# Neural-network predictions for real and hypothetical materials (not first-principles results)

| compound | symmetry | method | G [GPa] |
|---|---|---|---|
| Mn3B7O13Cl | F-43c | ML-r2SCAN+U | 89 |
| Pd3RuO6 | R-3 | ML-DFT-r2SCAN | 62 |